Tc dissolved in Cu at 650 K
functional: ML-DFT-r2SCAN
free energy of segregation to grain boundaries: -0.30 eV

Li in Cu at 500 K
functional: ML-DFT-r2SCAN
free energy of segregation to grain boundaries: -0.25 eV

Ga in Al at 900 K
functional: ML-DFT-r2SCAN
free energy of segregation to grain boundaries: -0.24 eV

Fe-doped hcp-Co at 550 K
functional: ML-DFT-r2SCAN
free energy of segregation to grain boundaries: -0.13 eV

Nb in Ti at 900 K
functional: ML-DFT-r2SCAN
free energy of segregation to grain boundaries: -0.25 eV

O in Rh at 900 K
functional: ML-DFT-r2SCAN
free energy of segregation to grain boundaries: -1.11 eV

Ca in Ir at 800 K
functional: ML-DFT-r2SCAN
free energy of segregation to grain boundaries: -1.47 eV

Sc dissolved in Pt at 700 K
functional: ML-DFT-r2SCAN
free energy of segregation to grain boundaries: -0.13 eV

F dissolved in Cu at 450 K
functional: ML-DFT-r2SCAN
free energy of segregation to grain boundaries: -0.99 eV

Ti in Rh at 600 K
functional: ML-DFT-r2SCAN
free energy of segregation to grain boundaries: -0.16 eV

Y in Cu at 850 K
functional: ML-DFT-r2SCAN
free energy of segregation to grain boundaries: -1.40 eV

Sn dissolved in Ag at 400 K
functional: ML-DFT-r2SCAN
free energy of segregation to grain boundaries: -0.17 eV

Ir dissolved in Al at 400 K
functional: ML-DFT-r2SCAN
free energy of segregation to grain boundaries: -0.63 eV

Y dissolved in Ru at 450 K
functional: ML-DFT-r2SCAN
free energy of segregation to grain boundaries: -1.15 eV

Te in Al at 650 K
functional: ML-DFT-r2SCAN
free energy of segregation to grain boundaries: -1.08 eV

Sc dissolved in Cu at 450 K
functional: ML-DFT-r2SCAN
free energy of segregation to grain boundaries: -0.86 eV

Hg dissolved in Ni at 550 K
functional: ML-DFT-r2SCAN
free energy of segregation to grain boundaries: -0.81 eV

Pb in Pd at 600 K
functional: ML-DFT-r2SCAN
free energy of segregation to grain boundaries: -0.34 eV

Be dissolved in W at 450 K
functional: ML-DFT-r2SCAN
free energy of segregation to grain boundaries: -1.85 eV

Tl in Cu at 450 K
functional: ML-DFT-r2SCAN
free energy of segregation to grain boundaries: -0.76 eV

Bi dissolved in Ta at 550 K
functional: ML-DFT-r2SCAN
free energy of segregation to grain boundaries: -0.74 eV

Tl dissolved in Ag at 550 K
functional: ML-DFT-r2SCAN
free energy of segregation to grain boundaries: -0.25 eV

Fe dissolved in Pt at 800 K
functional: ML-DFT-r2SCAN
free energy of segregation to grain boundaries: 0.09 eV

Ca dissolved in Rh at 900 K
functional: ML-DFT-r2SCAN
free energy of segregation to grain boundaries: -1.17 eV

Mn dissolved in Au at 850 K
functional: ML-DFT-r2SCAN
free energy of segregation to grain boundaries: -0.05 eV

Mg dissolved in Cu at 600 K
functional: ML-DFT-r2SCAN
free energy of segregation to grain boundaries: -0.46 eV

B dissolved in Au at 400 K
functional: ML-DFT-r2SCAN
free energy of segregation to grain boundaries: -0.29 eV

As dissolved in W at 400 K
functional: ML-DFT-r2SCAN
free energy of segregation to grain boundaries: -1.90 eV

Tc dissolved in Ni at 550 K
functional: ML-DFT-r2SCAN
free energy of segregation to grain boundaries: -0.22 eV

Bi dissolved in Cu at 550 K
functional: ML-DFT-r2SCAN
free energy of segregation to grain boundaries: -1.04 eV

Pd dissolved in Rh at 400 K
functional: ML-DFT-r2SCAN
free energy of segregation to grain boundaries: -0.25 eV

Co in Ru at 750 K
functional: ML-DFT-r2SCAN
free energy of segregation to grain boundaries: -0.33 eV